Surrogate-model predictions

1. FeB(110)/V5Si3(100) junction: ML-r2SCAN+rVV10 separation work 4.67 J m-2
2. Y2C3(100)/KMnF3(100) junction: ML-r2SCAN+rVV10 (remark: this method failed a lab check: work of separation) separation work 2.13 J m-2
3. PrMg(100)/CoAl(100) junction: ML-r2SCAN+rVV10 separation work 4.01 J m-2
4. I4/mmm In(101) on Fm-3m AgBr(110): ML-r2SCAN+rVV10 (remark: this method failed a lab check: work of separation) separation work 0.8 J m-2
5. Hf(0001) in contact with Ti-terminated Ti2SC(0001): ML-r2SCAN+rVV10 (remark: this method has passed no lab check, and failed one on pairs that react) ideal work of separation (W_sep) 3.87 J m-2
6. NbRuSb(100)/KF(100) junction: ML-r2SCAN+rVV10 separation work 0.49 J m-2
7. BaHBr(001)/HgCdTe2(001) [zincblende (100)] junction: ML-r2SCAN+rVV10 separation work 0.42 J m-2
8. Fm-3m Rh(111) on I4/mcm CuAl2(110): ML-r2SCAN+rVV10 separation work 4.77 J m-2